Approximate values from a learned model for materials that may not exist (not first-principles results):

| formula | symmetry | case | method | remark | result |
|---|---|---|---|---|---|
| V13Ca3LiO29 | R-3m | - | ML-r²SCAN+U | - | hole mass 9.1 m_e |
| silver containing dissolved selenium at 400 kelvin | - | - | ML-r2SCAN | - | free energy of segregation to grain boundaries -0.36 eV |
| amorphous (Si0.56Ti0.44)O2 | - | - | ML-r2SCAN | a learned potential made the glass | formation energy -2.94 eV/atom |
| Al0.6875In0.3125As/Al0.75Ga0.25As0.4375Sb0.5625 heterostructure, pseudomorphic on InP(001) | - | - | ML-HSE06 with spin–orbit coupling | this method failed a lab check | hole barrier from the first layer into the second -0.46 eV |
| In9Er7O24 | R-3 | - | ML-r2SCAN | 4f levels left out | predicted band gap 2.79 eV |
| In2Zn4Sb3I5 | Pmm2 | (0 1 0) facet | ML-r2SCAN | - | ionization potential 5.40 eV |
| Nb2CN | P4_2/mmc | (1 1 0) facet | ML-r2SCAN | - | surface energy 1.44 J/m2 |
| TiGa2O5 | Cmc2_1 | - | ML-r2SCAN | - | mean lattice thermal conductivity with one isotope of each element at 300 K by the Boltzmann equation in r2SCAN 4.2 W/(m K) |
| Ti7Zr6 | R-3m | - | ML-PBEsol | - | shear modulus 34.8 GPa |
| Ag3CrS4 | I-42m | (110) surface | ML-RPBE | - | adsorption energy of CO by RPBE -0.30 eV |
| Rh2MoTi | Fm-3m | - | ML-r2SCAN | - | bulk modulus 236 GPa |
| GaBi25O39 | P1 | bismuth-site magnesium (MgBi) | ML-r²SCAN with HSE06 band edges | further charges may be stable | transition level above valence band (0/-1) 0.68 eV |
| amorphous In-As-S-Te (20 at.% As, 15 at.% S and 5 at.% Te, balance In) | - | - | ML-r²SCAN+rVV10 | a learned potential made the glass | formation energy -0.26 eV/atom |
| Mo3B2 | Immm | - | ML-r²SCAN, quasi-harmonic to first order | - | mean linear thermal expansion at 300 K by r2SCAN 5.6 10⁻⁶/K |
| FeEr3Si3 | C2/m | - | ML-r2SCAN | - | plasma frequency 1.50 eV |
| Sn4MnNb | P6_222 | - | ML-r2SCAN | - | bulk modulus 81 GPa |